AlSb4 in P213, #198 by ML-r²SCAN (remark: without LO-TO splitting) => highest-frequency Γ mode without LO–TO splitting 271 1/cm
InIr3S6 in I41md by ML-r²SCAN (remark: without LO-TO splitting) => highest-frequency Γ mode without LO–TO splitting 440 1/cm
AlH3S in C2, #5 by ML-r2SCAN+rVV10 (remark: without LO-TO splitting) => highest-frequency Γ mode without LO–TO splitting 2747 1/cm
CaLiN4NaSn3 in P-1, #2 by ML-r²SCAN (remark: without LO-TO splitting) => highest-frequency Γ mode without LO–TO splitting 622 1/cm
perovskite CaO3Sn by ML-r2SCAN+U (remark: without LO-TO splitting) => highest-frequency Γ mode without LO–TO splitting 734 1/cm
AgCd2AlS4 in I-4 by ML-r²SCAN (remark: without LO-TO splitting) => highest-frequency Γ mode without LO–TO splitting 420 1/cm
Ba2IrNSb in P4/mmm, #123 by ML-r²SCAN (remark: without LO-TO splitting) => highest-frequency Γ mode without LO–TO splitting 588 1/cm
As2Bi2FeO15Te in Cc, #9 by ML-r2SCAN+U (remark: without LO-TO splitting) => highest-frequency Γ mode without LO–TO splitting 900 1/cm